Rough figures, taken from calculations and perturbed at random.

Based on approximate HSE06, the binding energy (energy cost of separating the pair) for neutral pair from neutral constituents for the Be–H complex (Be_Al–H_i) in AlAs is estimated at 2.25 eV.
The short answer is that the approximate HSE06 + SOC conduction band offset ΔE_c (positive if lower in the first layer) for the Al0.3125Ga0.6875As0.4375Sb0.5625/InxAl1−xAs (x = 0.4375) heterojunction, (001) orientation, at the in-plane lattice constant of InP is -0.1 eV.
Method: approximate r2SCAN; property: 3D migration energy barrier E_m; structure: migration of the Mn interstitial in TaLiO3 (#161, rhombohedral, doubly positive, unpaired electrons: 5); value: about 1.85 eV.
The predicted binding energy (energy cost of separating the pair) for Ga_Si′ + H_i′ ⇌ (Ga_Si–H_i)′′ for Ga on Si's site next to interstitial H in alpha-quartz SiO2 (P3221), using approximate r2SCAN, is about -1.38 eV.
Modelling migration of the Pt interstitial in YOF (#166, rhombohedral, net charge 0) with approximate r2SCAN, one finds that the E_m (3D, upper bound) is about 1.57 eV.
If approximate HSE06 + SOC is used for the MgSe1−xTex (x = 0.9375)/InSb heterojunction, (110) orientation, at the in-plane lattice constant of InSb (remark: this method failed a lab check: barrier for electrons), the resulting conduction band offset ΔE_c (positive if lower in the first layer) is -0.97 eV.
The approximate HSE06 number for the metastable E_c − ε(7+/6+) of the C–C complex (C_O–C_O) in ZrHfO4 (#7, an ordered alloy) (remark: the host may rearrange around C_O–C_O(+6); C_O–C_O(+6) may not be converged; a level of C_O–C_O may be missing) is 5.11 eV.
The approximate r2SCAN prediction for the interfacial segregation energy relative to bulk GaP of interstitial F at the GaP/Si(001) interface (1.69×10¹⁴ per cm²) is about -0.6 eV.
The conduction band offset ΔE_c (positive if lower in the substrate) that approximate r²SCAN+rVV10 with HSE06 band edges assigns to CsAu(110) [Pm-3m] on Ag3PO4(110) [P-43n] is about 0.38 eV.
Modelling Hf on La's site next to interstitial O in hexagonal La2O3 (P-3m1) with approximate r2SCAN, one finds that the metastable ε(-/2-) − E_v is 4.5 eV.
Result for Al migration by the interstitial mechanism in La2O3 (P-3m1, hexagonal, charge +3) (remark: The lowest form distorts the whole of the smaller supercell, so paths through it had only the larger one's lighter search; The lowest form's or the saddle's largest moves, in the smaller cell and then in HSE06, add up to over 0.8 Å, so HSE06's value is less sure), approximate r2SCAN level, E_m (3D, upper bound): 3.0 eV.
At the approximate r²SCAN with HSE06 band edges level, the hole Schottky barrier for the Re/GaAs(001) contact (remark: this method failed a lab check: a barrier's change between two contacts on one III–V crystal; this method failed a lab check: a barrier's change between two nitrides or other such compounds on Si or Ge) is about 1.08 eV.
The binding energy (energy cost of separating the pair) for O_N′ + P_Si′ ⇌ (O_N–P_Si)′′ that approximate r2SCAN assigns to the O–P complex (O_N–P_Si) in β-Si3N4 (remark: the host may rearrange around O_N(-1)) is 1.79 eV.
Approximate r2SCAN puts the solute-vacancy binding energy (positive = attractive) for Cu migration by the vacancy mechanism in Mo (Im-3m, bcc, on Mo's site, paired with a vacancy of Mo) at about 0.3 eV.
Entry for migration of the B interstitial in AlLaO3 (#167, rhombohedral, triply positive): approximate r2SCAN E_m (3D, upper bound) = about 2.28 eV.
The E_seg (from bulk Si) for Sn replacing Ge or Si at the interface between Si0.75Ge0.25 and the Si(110) substrate (1.19×10¹⁴ per cm²) (remark: the alloy is an ordered stand-in), according to approximate r2SCAN, is about -0.02 eV.
Our approximate r2SCAN estimate of the metastable ε(6+/5+) − E_v for the S–Li complex (S_O–Li_i) in monoclinic HfO2 (remark: S_O–Li_i(+5) may not be converged; a level of S_O–Li_i may be missing) is 0.10 eV.
The approximate r2SCAN value of the solute-vacancy binding energy (positive = attractive) for Ta-vacancy-assisted migration of Ta-site Cu in Ta (#229, bcc) is 0.4 eV.
